Compound & Theory & Remark & Young's modulus [GPa] \\
\hline
a-Hf$_{26}$Y$_{12.2}$O$_{44.5}$N$_{17.3}$ & ML-r²SCAN+rVV10 & a learned potential made the glass & 140 \\
a-Bi-Si-Hf-O (cation ratio Bi:Si:Hf = 63:22:15) & ML-r²SCAN+rVV10 & a learned potential made the glass & 59 \\
amorphous Ta94N6 oxide & ML-r²SCAN+rVV10 & a learned potential made the glass & 91 \\
a-SiC$_{1.154}$N$_{0.41}$ (mass density 2.196 g cm⁻³) & ML-r²SCAN+rVV10 & a learned potential made the glass & 157 \\
a-Y-Zn-La-O (cation ratio Y:Zn:La = 51:29:20) & ML-r²SCAN+rVV10 & a learned potential made the glass & 95 \\
amorphous Hf77Mg17Nb6 oxide & ML-r²SCAN+rVV10 & a learned potential made the glass & 144 \\
a-Sn-S-Ge-Se (30 at.% S, 17 at.% Ge and 12 at.% Se, balance Sn) & ML-r²SCAN+rVV10 & a learned potential made the glass & 33.3 \\
a-(Y$_{0.56}$La$_{0.23}$B$_{0.21}$)$_2$O$_3$ & ML-r²SCAN+rVV10 & a learned potential made the glass & 94 \\
a-La-Ge-Se-Sb (28 at.% Ge, 25 at.% Se and 5 at.% Sb, balance La) & ML-r²SCAN+rVV10 & a learned potential made the glass & 50.5 \\
W-Ta metallic glass (44 at.% Ta, balance W) & ML-r²SCAN & a learned potential made the glass; the modulus is about 15% above a fully relaxed glass's & 186 \\
Fe-Co-B-Ta metallic glass (27 at.% Co, 18 at.% B and 6 at.% Ta, balance Fe) & ML-r²SCAN & a learned potential made the glass; the modulus is about 15% above a fully relaxed glass's & 175 \\
amorphous C48N19Si33 at 3.055 g/cm³ & ML-r²SCAN+rVV10 & a learned potential made the glass & 319 \\
amorphous Nb48B35C17 & ML-r²SCAN & a learned potential made the glass; the modulus is about 15% above a fully relaxed glass's & 255 \\
amorphous Y73Nb16Si7Zr4 oxynitride with 20% N & ML-r²SCAN+rVV10 & a learned potential made the glass & 112 \\
In-Fe metallic glass (33 at.% Fe, balance In) & ML-r²SCAN & a learned potential made the glass; the modulus is about 15% above a fully relaxed glass's & 55 \\
a-IGZO (Zn:Ga:In = 62:33:5) & ML-r²SCAN+rVV10 & a learned potential made the glass & 95 \\
a-Si$_{30.2}$Ta$_{6.2}$O$_{39.5}$N$_{24.2}$ & ML-r²SCAN+rVV10 & a learned potential made the glass & 126 \\
amorphous Zr74Ga26 oxynitride with 43% N & ML-r²SCAN+rVV10 & a learned potential made the glass & 142 \\
W-P metallic glass (12 at.% P, balance W) & ML-r²SCAN & a learned potential made the glass; the modulus is about 15% above a fully relaxed glass's & 227 \\
a-P$_{26.4}$Si$_{4.3}$Ti$_{2.3}$O$_{42.9}$N$_{24.1}$ & ML-r²SCAN+rVV10 & a learned potential made the glass & 101 \\
Ti-Si metallic glass (38 at.% Si, balance Ti, mass density 1.775 g cm⁻³) & ML-r²SCAN+rVV10 & a learned potential made the glass & 133 \\
Fe-B-P metallic glass (26 at.% B and 12 at.% P, balance Fe) & ML-r²SCAN & a learned potential made the glass; the modulus is about 15% above a fully relaxed glass's & 189 \\
amorphous Al55Zr33Si7Te5 oxide & ML-r²SCAN+rVV10 & a learned potential made the glass & 132 \\
amorphous Zn81Zr19 oxide & ML-r²SCAN+rVV10 & a learned potential made the glass & 97 \\